Values estimated by a neural network for possibly hypothetical materials (not first-principles results)

Task: estimate the ML-DFT-HSE06 result for C₁₃H₁₂N₄O₄ in P2₁, no. 4.
Answer: predicted energy band gap 3.0 eV